| crystal | symmetry | theory | predicted gap slope with log volume [eV] |
|---|---|---|---|
| AsPO5 | P212121 | ML-r²SCAN | -10.1 |
| ZnFePdAuO6 | P-1, #2 | ML-r²SCAN | -1.2 |
| CAsO4 | R-3c, #167 | ML-r²SCAN | 1.1 |
| CrBr2 (chromium(II) bromide) | C2/m, #12 | ML-r2SCAN+U+rVV10 | 2.0 |
| AgBr (silver bromide) | F-43m, #216 | ML-r²SCAN | 0.3 |
| Sr2AgCaF8 | P-1, #2 | ML-r²SCAN | 0.1 |
| KY(SeO3)2 | Pna2_1, #33 | ML-r²SCAN | 1.7 |
| Rb2CrF6 | Fm-3m, #225 | ML-r2SCAN+U | 0.4 |